Machine-learning estimates for known or invented materials

Fd-3m Ti2C(100) on Amm2 BaTiO3(010) was studied in ML-r²SCAN+rVV10 (remark: this method failed a lab check), where its work of separation equals 1.9 J/m².
Within ML-r²SCAN+rVV10, hexagonal Na3As(0001) covered by cubic NbN(100) (remark: this method failed a lab check) is found to have a work of separation of 0.6 J/m².
I4/mmm MoSi2(110) on Pmn21 Ag3PS4(010) was studied in ML-r²SCAN+rVV10 (remark: this method failed a lab check), where its work of separation equals 1.3 J/m².
R-3m RbSmO2(0001) on Fm-3m LiH(100) was studied in ML-r²SCAN+rVV10 (remark: this method failed a lab check), where its work of separation equals 0.1 J/m².
bcc Na(100) covered by SiC(110) [F-43m] was studied in ML-r²SCAN+rVV10 (remark: this method failed a lab check), where its work of separation equals 1.3 J/m².
Within ML-r²SCAN+rVV10, P63/mmc Nb2AlC(0001) on P63/mmc Ti2GaN(0001), fit 4 (remark: this method failed a lab check) is found to have a work of separation of 5.5 J/m².
P2/c GdTaO4(010) on R-3c Al2O3(0001) was studied in ML-r²SCAN+rVV10 (remark: this method failed a lab check), where its work of separation equals 1.4 J/m².
hexagonal BeO(10-10) covered by zinc-blende ZnTe(110) was studied in ML-r²SCAN+rVV10 (remark: this method failed a lab check), where its work of separation equals 0.3 J/m².
β-SiB3(110) covered by orthorhombic Y4C5(010) was studied in ML-r²SCAN+rVV10 (remark: this method failed a lab check), where its work of separation equals 3.0 J/m².
Within ML-r²SCAN+rVV10, cubic YNiBi(110) covered by tetragonal MgF2(100), coincidence cell 3 (remark: this method failed a lab check) is found to have a work of separation of 0.7 J/m².
tetragonal SnO2(110) covered by zircon-type YVO4(100), coincidence cell 2 was studied in ML-r²SCAN+rVV10 (remark: this method failed a lab check), where its work of separation equals 1.3 J/m².
Cmcm CaTi2O4(001) on P-3m1 CaCd2P2(10-11) was studied in ML-r²SCAN+rVV10 (remark: this method failed a lab check), where its work of separation equals 1.1 J/m².
tetragonal Si3Ge(112) [diamond structure (110)] covered by tetragonal Cu2WS4(001) was studied in ML-r²SCAN+rVV10 (remark: this method failed a lab check), where its work of separation equals 0.5 J/m².
Within ML-r²SCAN+rVV10, cubic LaMg(111) covered by rhombohedral HgIn(10-14) (remark: this method failed a lab check) is found to have a work of separation of 2.2 J/m².
Within ML-r²SCAN+rVV10, P6/mmm ThNi2(0001) on C2/c SrGa4O7(110), fit 3 (remark: this method failed a lab check) is found to have a work of separation of 2.3 J/m².
rhombohedral Fe2O3(0001) covered by rhombohedral Bi2Te3(0001) was studied in ML-r²SCAN+rVV10 (remark: this method failed a lab check), where its work of separation equals 0.5 J/m².